Surrogate-model predictions

Task: estimate the ML-r²SCAN+rVV10 result for P42/mnm Ti2N(111) on I-4 BAsO4(100) (remark: this method failed a lab check: work of separation).
Answer: work of interfacial separation 4.4 J m⁻²

Q: What does ML-r²SCAN+rVV10 give for the interface between Sc(0001) and δ-MoN-structured MoN(10−10) (remark: this method has passed no lab check, and failed one on pairs that react)?
A: The work of separation (WoS) is 3.8 J m⁻².

Q: What does ML-r²SCAN+rVV10 give for the interface between La(111) and rutile-structured SnO2(110) (remark: this method failed a lab check: a work of adhesion's change between two substrates)?
A: The work of separation (WoS) is 3.2 J m⁻².

Q: What does ML-r²SCAN+rVV10 give for Fd-3m SrPd2(111) on Pm-3m ZrRh3(110)?
A: The work of interfacial separation is 2.4 J m⁻².

Task: estimate the ML-r²SCAN+rVV10 result for tetragonal NbPd3(001) on a hexagonal Zr5Al3C(10-10) substrate.
Answer: work of interfacial separation 4.4 J m⁻²

Q: What does ML-r²SCAN+rVV10 give for I41md TaAs(001) on Pbcn W2C(111)?
A: The work of interfacial separation is 4.5 J m⁻².

Q: What does ML-r²SCAN+rVV10 give for Fm-3m LaH2(111) on Fm-3m ZrC(100)?
A: The work of interfacial separation is 1.8 J m⁻².

Task: estimate the ML-r²SCAN+rVV10 result for face-centered cubic Au(100) on an orthorhombic TiSi(001) substrate.
Answer: work of interfacial separation 2.7 J m⁻²